Estimates from a network trained on simulations for real and hypothetical materials.

We ran ML-r2SCAN+rVV10 on triclinic Li$_{2}$CdI$_{4}$ (P1, #1) and found that its effective mass of holes is 1.84 m_e.
When rhombohedral Na$_{2}$Sr$_{7}$Sc$_{8}$Ag$_{8}$F$_{48}$ (R3, #146) is calculated with ML-r2SCAN, the effective mass of holes is 43 m_e.
When the Ba$_{3}$TiS$_{5}$(001) (I4/mcm)/PbF$_{4}$(001) (I4/mmm) interface is calculated with ML-r2SCAN+rVV10 (remark: this method failed a lab check), the work per unit area to separate the interface into two free surfaces is 2.30 J/m^2.
We ran ML-HSE06+SOC on AlAs/In0.5Al0.25Ga0.25As0.25P0.75 on GaAs(110) (remark: this method failed a lab check) and found that its valence-band offset (AlAs minus In$_{0.5}$Al$_{0.25}$Ga$_{0.25}$As$_{0.25}$P$_{0.75}$) is -0.15 eV.